Output of a DFT surrogate for real and hypothetical materials (not calculations).

Q: What does ML-r2SCAN+rVV10 with HSE06 band edges give for NaAlF4 (010) on Cu2WS4 (001)?
A: The band offset CBM(film) − CBM(substrate) is 3.83 eV.

Q: What does ML-r2SCAN+rVV10 with HSE06 band edges give for Fm-3m ZrO2(111) on P-3m1 ZrSe2(0001)?
A: The band offset CBM(film) − CBM(substrate) is 2.53 eV.

Task: estimate the ML-r2SCAN+rVV10 with HSE06 band edges result for Ge2As2Te5 (0001) on AlAs (110).
Answer: band offset CBM(film) − CBM(substrate) -1.01 eV

Q: What does ML-r2SCAN+rVV10 with HSE06 band edges give for Lu2Ti2O7 (110) on AgCl (110)?
A: The band offset CBM(film) − CBM(substrate) is 0.49 eV.

Q: What does ML-r2SCAN+rVV10 with HSE06 band edges give for RbCaF3 (100) on InP (100)?
A: The band offset CBM(film) − CBM(substrate) is 2.84 eV.

Task: estimate the ML-r2SCAN+rVV10 with HSE06 band edges result for rhombohedral CuAlO2 (01-12) on MgO (100).
Answer: band offset CBM(film) − CBM(substrate) -1.45 eV

Task: estimate the ML-r2SCAN+rVV10 with HSE06 band edges result for hexagonal MoS2 (0001) on Cu3VSe4 (110).
Answer: band offset CBM(film) − CBM(substrate) -0.93 eV

Task: estimate the ML-r2SCAN+rVV10 with HSE06 band edges result for RbCl (110) on rhombohedral LaAlO3 (01-12).
Answer: band offset CBM(film) − CBM(substrate) -0.70 eV

Task: estimate the ML-r2SCAN+rVV10 with HSE06 band edges result for BaSe (100) on HfSe3 (10-1).
Answer: band offset CBM(film) − CBM(substrate) 1.31 eV

Task: estimate the ML-r2SCAN+rVV10 with HSE06 band edges result for Li2O (111) on InOF (101).
Answer: band offset CBM(film) − CBM(substrate) 5.23 eV

Q: What does ML-r2SCAN+rVV10 with HSE06 band edges give for Fm-3m CaF2(111) on C2/c CaGa4O7(20-1)?
A: The band offset CBM(film) − CBM(substrate) is 2.51 eV.

Q: What does ML-r2SCAN+rVV10 with HSE06 band edges give for R-3m SnSb2Te4(0001) on Fm-3m SrF2(110)?
A: The band offset CBM(film) − CBM(substrate) is -4.81 eV.

Q: What does ML-r2SCAN+rVV10 with HSE06 band edges give for Bi2Se3 (0001) on hexagonal CuI (10-10)?
A: The band offset CBM(film) − CBM(substrate) is -2.88 eV.

Q: What does ML-r2SCAN+rVV10 with HSE06 band edges give for Ba3W2O9 (11-20) on Ba3V2O8 (01-12)?
A: The band offset CBM(film) − CBM(substrate) is 0.13 eV.

Task: estimate the ML-r2SCAN+rVV10 with HSE06 band edges result for GaSb (110) on tetragonal RuGa2 (101), coincidence cell 2.
Answer: band offset CBM(film) − CBM(substrate) -0.25 eV

Q: What does ML-r2SCAN+rVV10 with HSE06 band edges give for Mg3Sb2 (0001) on SrBi2O4 (100)?
A: The band offset CBM(film) − CBM(substrate) is 0.05 eV.

Q: What does ML-r2SCAN+rVV10 with HSE06 band edges give for BaF2 (110) on ZnO (11-20)?
A: The band offset CBM(film) − CBM(substrate) is 3.41 eV.

Task: estimate the ML-r2SCAN+rVV10 with HSE06 band edges result for Fm-3m BaTe(100) on Pm-3m BaSnO3(100).
Answer: band offset CBM(film) − CBM(substrate) 1.89 eV

Q: What does ML-r2SCAN+rVV10 with HSE06 band edges give for MgSe2 (100) on MgB4 (100), coincidence cell 2?
A: The band offset CBM(film) − CBM(substrate) is 0.11 eV.

Q: What does ML-r2SCAN+rVV10 with HSE06 band edges give for SrHCl (001) on Li3P (10-10)?
A: The band offset CBM(film) − CBM(substrate) is 0.65 eV.

Task: estimate the ML-r2SCAN+rVV10 with HSE06 band edges result for P63/mmc WS2(0001) on P3121 BaZnO2(10-10).
Answer: band offset CBM(film) − CBM(substrate) -2.02 eV

Task: estimate the ML-r2SCAN+rVV10 with HSE06 band edges result for Pm-3m KMgF3(100) on F-43m ZnS(100), fit 2.
Answer: band offset CBM(film) − CBM(substrate) 2.89 eV

Task: estimate the ML-r2SCAN+rVV10 with HSE06 band edges result for BeTe (110) on tetragonal ZrO2 (100), coincidence cell 2.
Answer: band offset CBM(film) − CBM(substrate) 0.44 eV

Task: estimate the ML-r2SCAN+rVV10 with HSE06 band edges result for P-3m1 CaCd2Sb2(0001) on P4/nmm LaSF(001).
Answer: band offset CBM(film) − CBM(substrate) 0.91 eV

Q: What does ML-r2SCAN+rVV10 with HSE06 band edges give for P212121 BaGeO3(001) on P-3m1 HfS2(0001)?
A: The band offset CBM(film) − CBM(substrate) is 3.51 eV.

Task: estimate the ML-r2SCAN+rVV10 with HSE06 band edges result for CaS (100) on SnSb2Te4 (0001).
Answer: band offset CBM(film) − CBM(substrate) 2.38 eV

Q: What does ML-r2SCAN+rVV10 with HSE06 band edges give for BaS (100) on CaS (100)?
A: The band offset CBM(film) − CBM(substrate) is -0.29 eV.

Task: estimate the ML-r2SCAN+rVV10 with HSE06 band edges result for GdScO3 (100) on cubic GaN (110) (remark: 4f levels left out).
Answer: band offset CBM(film) − CBM(substrate) 1.82 eV

Task: estimate the ML-r2SCAN+rVV10 with HSE06 band edges result for SrBi2O4 (100) on Sr3P4 (010).
Answer: band offset CBM(film) − CBM(substrate) 0.02 eV

Q: What does ML-r2SCAN+rVV10 with HSE06 band edges give for cubic GeTe (100) on TlCl (100), coincidence cell 2?
A: The band offset CBM(film) − CBM(substrate) is -0.80 eV.

Task: estimate the ML-r2SCAN+rVV10 with HSE06 band edges result for CaI2 (0001) on rhombohedral Ga2O3 (0001).
Answer: band offset CBM(film) − CBM(substrate) -0.14 eV

Q: What does ML-r2SCAN+rVV10 with HSE06 band edges give for Li3Sb (100) on TiCoSb (100), coincidence cell 2?
A: The band offset CBM(film) − CBM(substrate) is 0.12 eV.